# Estimates from a network trained on simulations for known or invented materials (not calculations)

We ran ML-r²SCAN on the (110) surface plane of Ga2V2O5 (I4_1/a) and found that its surface energy is 1.1 J m⁻².

We ran ML-r2SCAN+rVV10 on the (112) surface plane of Ca2GeS4 (I-4) and found that its surface energy is 0.6 J m⁻².

We ran ML-r2SCAN+rVV10 on the (30-31) surface plane of TiHg2 (P6/mmm) and found that its surface energy is 1.2 J m⁻².

When the (110) surface plane of KGaO2 (Pna2_1) is calculated with ML-r²SCAN, the surface energy is 0.9 J m⁻².

When the (001) surface plane of GeIr2O5 (Pm) is calculated with ML-r²SCAN, the surface energy is 0.8 J m⁻².

When the (112) surface of V2CuSb3 (P-4m2) is calculated with ML-r2SCAN+rVV10, the surface energy is 1.2 J m⁻².

We ran ML-r²SCAN on the (10-17) surface plane of Na6InSb3 (R-3m) and found that its surface energy is 0.3 J m⁻².

We ran ML-r²SCAN on the (01-1) surface plane of OsZn15Sn16As24Rh8 (P1) and found that its surface energy is 0.8 J m⁻².